A machine-learned model estimated all of the following values to approximate the stated functional; they are not calculations or measurements. Some random noise has been added.

The surrogate HSE06 functional places the pair stabilization energy (energy saved by combining two neutral defects into a neutral complex) for Nb at an interstitial site paired with Hf at a site normally held by Si at nearest-neighbour distance in silicon at 1.14 eV.
System: one W atom in an interstitial position placed at the amorphous HfSiO4-on-Si(001) interface (remark: an idealized interface; a learned potential made the glass); functional: surrogate r2SCAN; interfacial segregation energy (energy at the preferred interface site, taking the semiconductor interior as zero): 0.6 eV.
Within the surrogate r2SCAN approximation, the segregation energy (negative when the best interface site is more stable than a site inside the semiconductor) for an extra Cu atom between lattice sites at the plane of contact between IrSn2 and Si(110) (remark: an idealized interface) takes the value -1.85 eV.
Surrogate HSE06 binding energy (cost of moving the two defects far apart, all species neutral) for WSe2 (P63/mmc) with one H atom in an interstitial position sitting right next to a single Pt atom replacing W: about 0.9 eV.
If you need the capture energy (drop in energy on adding one neutral interstitial to the neutral cluster) for one Au atom in an interstitial position bound to a vacancy with four Zn on neighbouring lattice sites in Ge (Fd-3m), surrogate HSE06 gives 3.96 eV.
For the binding energy (cost of moving the two defects far apart, all species neutral) of Mg on the In sublattice directly beside a single Pd interstitial in In0.5Ga0.5As, with In and Ga in alternate (001) planes (the real alloy is mostly random), surrogate HSE06 yields 1.3 eV.
With surrogate r2SCAN+rVV10, the work of separation (relaxed separated slabs minus the joined interface, per unit area, with the impurity on its preferred side) for HfO2(210) (polar orthorhombic hafnia structure) covered first with an amount of Si equivalent to 0.88 ML and then with Pd(111) (remark: this method failed a lab check: a work of adhesion's change between two substrates) is about 1.26 J/m2.
System: an extra Ru atom between lattice sites sitting between the TiCu2Al film and the Si(111) surface (remark: an idealized interface); functional: surrogate r2SCAN; interface segregation energy: about -2.4 eV.
The defect-defect binding energy obtained with surrogate HSE06 for the nearest-neighbour configuration of F on the Si sublattice and Bi substituting for Si in SiGe (F-43m) (remark: all defects neutral) is 1.07 eV.
The surrogate HSE06 prediction for the binding energy (cost of moving the two defects far apart, all species neutral) of Cd substituting for Ge adjacent to the N interstitial in Ge is 1.43 eV.
Our surrogate r2SCAN estimate of the segregation energy (negative when the best interface site is more stable than a site inside the semiconductor) for Au3Zn on Si(111) with an extra Ni atom between lattice sites at the interface (remark: an idealized interface) is about -1.2 eV.
